Calculated results with some random noise added

Within approximate HSE06, V_{N}-mediated As_{N} diffusion in wurtzite AlN (charge state +1) is found to have a 2D migration barrier in the (0 0 1) plane of 4.8 eV.
Within approximate HSE06, Hf on In's site next to a vacancy of Zn in InGaZnO4 (P2/m) (an ordered alloy) (remark: the host may rearrange around Hf_In–v_Zn(+2); a lower state of Hf_In–v_Zn(+2) may be missing; the host may rearrange around v_Zn(+1); a lower state of v_Zn(+1) may be missing) is found to have a pairing energy (isolated defects minus complex) for Hf_{In}• + V_{Zn}• → (Hf_{In}-V_{Zn})•• of -0.57 eV.
B migration by the interstitial mechanism in TaC (Fm-3m) (rock-salt) was studied in approximate r2SCAN, where its ΔEm for 3D migration equals 1.14 eV.
Within approximate HSE06, interstitial Ge (Geᵢ) diffusion in wurtzite BeO (charge state +4) (remark: In r2SCAN another form that isn't compact lies up to 0.2 eV below the one that the barrier counts from) is found to have a ΔEm for 3D migration of 3.01 eV.
Vanadium (V, which isn't a vacancy) on Si's site next to interstitial H in 4H-SiC (P63mc) was studied in approximate HSE06, where its transition level ε(-1/-2) measured down from the CBM equals 0.75 eV.
F substituting for O neighboring Hf substituting for Y in cubic Y₂O₃ was studied in approximate HSE06, where its pairing energy (isolated defects minus complex) for F_{O}• + Hf_{Y}• → (F_{O}-Hf_{Y})•• equals -0.05 eV.
V_{O}-mediated Cl_{O} diffusion in anatase TiO₂ (charge state +3) was studied in approximate r2SCAN (remark: The r2SCAN search in 96 sites also met a path whose top is at only about 1.5 eV), where its ΔEm for 3D migration equals 1.82 eV.
N substituting for O neighboring Zr substituting for Sc in cubic Sc₂O₃ (Ia3̄) was studied in approximate HSE06, where its pairing energy (isolated defects minus complex) for neutral pair from neutral constituents equals 4.33 eV.
Within approximate HSE06, Mg substituting for Al neighboring N substituting for O in α-Al₂O₃ (R3̄c) (remark: Mg_Al–N_O(-2) is lower with its parts further apart) is found to have a transition level ε(-1/-2) measured from the VBM of 4 eV.
Interstitial Na (Naᵢ) diffusion in diamond-cubic Si (charge state +1) was studied in approximate r2SCAN, where its ΔEm for 3D migration equals 1.47 eV.
Within approximate HSE06, an oxygen–titanium divacancy in antiferrodistortive SrTiO₃ (remark: sensitive to the host's soft mode; the perfect host can distort, which the reference lacks; the host may rearrange around v_O–v_Ti(+1); the host may rearrange around v_Ti(-1); v_Ti can rearrange into a lower defect) is found to have a pairing energy (isolated defects minus complex) for V_{O}•• + V_{Ti}′ → (V_{O}-V_{Ti})• of 1.37 eV.
Within approximate HSE06, Mg substituting for Ga neighboring a Ga vacancy in ZB GaAs (remark: Mg_Ga–v_Ga(0) can rearrange into a lower defect; the host may rearrange around Mg_Ga–v_Ga(0); Mg_Ga–v_Ga can rearrange into a lower defect) is found to have a transition level ε(0/-2) measured down from the CBM of 0.89 eV.
Within approximate HSE06, N substituting for O neighboring Ta substituting for Hf in ordered Hf₀.₅Zr₀.₅O₂ (Pc) (atomically ordered alloy) is found to have a transition level ε(+2/0) measured from the VBM of 1.27 eV.
C on O's site next to Mg on Zr's site in monoclinic ZrO2 (P21/c) was studied in approximate HSE06, where its pairing energy (isolated defects minus complex) for C_{O}•• + Mg_{Zr}′′ → (C_{O}-Mg_{Zr})× equals 1.91 eV.
Within approximate r2SCAN, interstitial C (Cᵢ) diffusion in hexagonal BN (charge state -2) is found to have a 2D migration barrier in the (0 0 1) plane of 1.17 eV.
Mg substituting for Zn neighboring a Li interstitial defect in wurtzite ZnO (P6₃mc) was studied in approximate HSE06, where its pairing energy (isolated defects minus complex) for EF at the CBM equals 0.11 eV.